Estimated by a model fitted to DFT

Crystal & System & Functional & Long-range migration barrier [eV] \\
\hline
GaSb & diffusing P interstitials in the +1 charge state, zinc-blende & surrogate r2SCAN & 0.49 \\